Machine-learning estimates, not calculations

ML-predicted r2SCAN predicts that Mn migration by the interstitial mechanism in SiC [P63mc] (4H, charge +1) has a migration barrier of 3.32 eV.
ML-estimated HSE06 gives a Ta atom occupying a Hf lattice site neighboring a Ti atom occupying a Hf lattice site (Ta_{Hf}–Ti_{Hf}) in HfO2 [Pca2_1, no. 29] (remark: shallow levels aren't counted) a (6−/7−) CTL above the VBM of 6.05 eV.
ML-HSE06 predicts that In on Al's site next to P on Al's site in alpha-Al2O3 [R-3c] has a binding energy (positive means attraction) for neutral pair from neutral constituents of 0.31 eV.
ML-estimated HSE06 gives F on N's site next to interstitial Mn in wurtzite GaN [P63mc] a binding energy (positive means attraction) for F_{N} (q = +2) + Mn_{i} (q = +2) → (F_{N}–Mn_{i}) (q = +4) of -1.83 eV.
estimated HSE06 gives a Hf atom occupying a Si lattice site neighboring a Sr atom occupying a Si lattice site (Hf_{Si}–Sr_{Si}) in alpha-quartz SiO2 (remark: shallow levels aren't counted) a (2+/+) CTL above the VBM of 0.54 eV.
ML-HSE06 predicts that interstitial C neighboring a native O interstitial (C_{i}–O_{i}) in bixbyite In2O3 [Ia-3, no. 206] has a binding energy (positive means attraction) for C_{i} (q = +4) + O_{i} (q = 0) → (C_{i}–O_{i}) (q = +4) of 0.74 eV.
ML-HSE06 gives Fe on Zr's site next to interstitial F in HfZrO4 [Pc] (an ordered alloy) a binding energy (positive means attraction) for Fe_{Zr} (q = -1) + F_{i} (q = -1) → (Fe_{Zr}–F_{i}) (q = -2) of 0.03 eV.
ML-HSE06 predicts that a Ca atom occupying a Zr lattice site neighboring interstitial Co (Ca_{Zr}–Co_{i}) in monoclinic ZrO2 [P2_1/c, no. 14] has a binding energy (positive means attraction) for Ca_{Zr} (q = -2) + Co_{i} (q = -1) → (Ca_{Zr}–Co_{i}) (q = -3) of 0.1 eV.
ML-HSE06 gives interstitial Mn diffusion in β-Ga2O3 (singly positive) a migration barrier of 0.34 eV.